Estimated by a model fitted to DFT

ML-HSE06 gives the complex formed by carbon substituting for scandium and calcium substituting for scandium in bixbyite Sc2O3 (remark: shallow levels aren't counted) a transition level above valence band (+2/+1) of 0.42 eV.

estimated HSE06 predicts that Ba on Zr's site next to a vacancy of Hf in HfZrO4 (Pc) (an ordered alloy) (remark: shallow levels aren't counted) has a transition level above valence band (-4/-6) of 2.65 eV.

estimated HSE06 predicts that the complex formed by selenium substituting for oxygen and zirconium substituting for yttrium in cubic Y2O3 (remark: shallow levels aren't counted) has a transition level above valence band (0/-1) of 5.13 eV.

estimated HSE06 predicts that the complex formed by sodium substituting for silicon and yttrium substituting for silicon in sinoite (Si2N2O) (remark: shallow levels aren't counted) has a transition level above valence band (-1/-2) of 2.03 eV.

ML-HSE06 predicts that the complex formed by a gallium interstitial and a gallium interstitial in hexagonal GaN (remark: shallow levels aren't counted) has a transition level above valence band (+1/0) of 2.83 eV.

estimated HSE06 predicts that the complex formed by nitrogen substituting for oxygen and sodium substituting for hafnium in monoclinic HfO2 (P21/c) (remark: shallow levels aren't counted) has a transition level above valence band (+3/+2) of 1.1 eV.

estimated HSE06 predicts that Mn on Al's site next to Mn on Al's site in wurtzite AlN (P63mc) (remark: shallow levels aren't counted) has a transition level above valence band (-1/-2) of 3.06 eV.

surrogate HSE06 predicts that the complex formed by copper substituting for titanium and a fluorine interstitial in anatase TiO2 (remark: shallow levels aren't counted) has a transition level above valence band (-1/-2) of 1.37 eV.

estimated HSE06 predicts that the complex formed by gallium substituting for phosphorus and sulfur substituting for phosphorus in cubic InP (F-43m) (remark: shallow levels aren't counted) has a transition level above valence band (0/-1) of 0.88 eV.

estimated HSE06 gives the complex formed by arsenic substituting for oxygen and a hydrogen interstitial in bixbyite In2O3 (remark: shallow levels aren't counted) a transition level above valence band (+4/+2) of 1.2 eV.

ML-predicted HSE06 gives the complex formed by boron substituting for tin and titanium substituting for tin in alpha-SnO (P4/nmm) (remark: shallow levels aren't counted) a transition level above valence band (+1/0) of 0.38 eV.

estimated HSE06 predicts that the complex formed by a gallium antisite on the oxygen site and indium substituting for gallium in β-Ga2O3 (remark: shallow levels aren't counted) has a transition level above valence band (+5/+3) of 1.38 eV.

estimated HSE06 predicts that the complex formed by arsenic substituting for silicon and a lithium interstitial in α-quartz SiO2 (P3221) (remark: shallow levels aren't counted) has a transition level above valence band (0/-2) of 7.29 eV.

ML-predicted HSE06 predicts that Al on B's site next to Mn on B's site in BN (F-43m) (remark: shallow levels aren't counted) has a transition level above valence band (+2/+1) of 0.71 eV.

ML-estimated HSE06 gives the complex formed by silicon substituting for aluminum and strontium substituting for aluminum in rhombohedral LaAlO3 (remark: shallow levels aren't counted) a transition level above valence band (+3/+2) of 0.1 eV.

ML-HSE06 gives the complex formed by yttrium substituting for gallium and a zinc interstitial in InGaZnO4 (P2/m) (alloy in an ordered configuration) (remark: shallow levels aren't counted) a transition level above valence band (+2/0) of 2.95 eV.